Estimates from a network trained on simulations for materials that may not exist (not simulated directly)

glassy Hf0.81Ta0.19O2.1 by ML-r2SCAN+rVV10 (remark: a learned potential made the glass) → E 142 GPa
glassy Al–C (10 at.% Al and 90 at.% C, density 2.062 g/cm³) by ML-r2SCAN+rVV10 (remark: a learned potential made the glass) → E 212 GPa
amorphous P72Co28 at 2.216 g/cm³ by ML-r2SCAN+rVV10 (remark: a learned potential made the glass) → E 114 GPa
melt-quenched amorphous Fe0.62Si0.29B0.09 by ML-DFT (r2SCAN) (remark: a learned potential made the glass; the modulus is about 15% above a fully relaxed glass's) → E 172 GPa